ML-HSE06+D3 gives GeS2 in Immm a predicted energy band gap of 2.37 eV. ML-DFT (r2SCAN) predicts that YCu5 on diamond(110) has an interface energy E_int of 3.73 J m⁻². ML-r²SCAN+U predicts that MgCuMn3O8 in R-3m has a formation energy per atom of -1.85 eV/atom. ML-r²SCAN+rVV10 with HSE06 band edges gives Os (0001) on valentinite-type Sb2O3 (100) an n-type Schottky barrier of 1.35 eV. ML-DFT (r2SCAN) gives LaPt6Sb2 in Pa-3 a plasma frequency ωp of 2.56 eV. ML-DFT (r2SCAN) predicts that the a-SiO2/a-HfO2 interface with W–Pm oxide interlayer (cation ratio 75:25) (remark: a learned potential made the glass; this method failed a lab check; the HfO2 is largely crystalline) has a threshold voltage shift ΔVth of -0.279 V. ML-hybrid DFT (HSE06) gives Co4Si3O12 in Pbcn a predicted energy band gap of 3.64 eV. ML-r²SCAN with HSE06 band edges gives AlN (000-1) with an YPd3 overlayer (remark: this method failed a lab check) an n-type Schottky barrier of 2.64 eV. ML-DFT (r2SCAN) gives Se46Ge37Ga17 glass (remark: a learned potential made the glass) a zero-frequency dielectric constant of 18.7. ML-DFT (r2SCAN) predicts that Tm3Pt4 in R-3 has a shear modulus of 33.9 GPa. ML-r²SCAN+rVV10 with HSE06 band edges predicts that the ScTaO4 (010) (P2/c)/Si (111) (Fd-3m) interface, coincidence cell 3 has a band offset VBM(ScTaO4) − VBM(Si) of -4.26 eV. ML-DFT (r2SCAN) predicts that InZr/amorphous HfSiO4 (remark: a learned potential made the glass) has a work of adhesion Wad for rigid separation of 0.82 J m⁻². ML-r²SCAN+rVV10 gives Rb2Se3 in Cmc2_1 (for T = 300 K) an isotopically pure κph of 0.69 W m⁻¹ K⁻¹. ML-r²SCAN+rVV10 gives B2O3-HfO2 glass (34.2 mol% B2O3, balance HfO2) (remark: a learned potential made the glass) an energy of formation of -3.17 eV/atom. ML-r²SCAN+U predicts that LiTl2V3F12 in R-3m (remark: without LO-TO splitting) has a highest optical phonon frequency at Γ of 607 cm-1. ML-DFT (r2SCAN) gives Ti6C4P (011) in Cmcm a r²SCAN adsorption energy of NH3 of -1.45 eV. ML-DFT (r2SCAN) gives AlSb (110) with an AuGa2 overlayer an interface energy E_int of 0.53 J m⁻². ML-DFT (r2SCAN) gives O in the Ag matrix (T = 700 K) a Gibbs free energy of grain boundary segregation of -0.34 eV. ML-DFT (r2SCAN) predicts that Sr3YSn3 in C2/m has a plasma frequency ωp of 1.26 eV. ML-r²SCAN+rVV10 gives monolayer WSSe (Se side down) on Au(100) a work of adhesion W_adh for rigid separation of 0.67 J m⁻². ML-r²SCAN+rVV10 predicts that GdSbO4 (100) in C2/c has a surface energy γ of 1.44 J m⁻². ML-DFT (r2SCAN) predicts that Ge12O3N14 in Cm has a bulk elastic modulus of 129 GPa. ML-DFT (r2SCAN) gives a dilute La solute in Ir in Fm-3m a ΔH_sol (elemental solute reference) of 1.77 eV. ML-hybrid DFT (HSE06) predicts that Ge0.55Sc0.31Sr0.14O1.48N0.15 glass (remark: a learned potential made the glass) has a predicted band gap (tail states included) of 4.31 eV.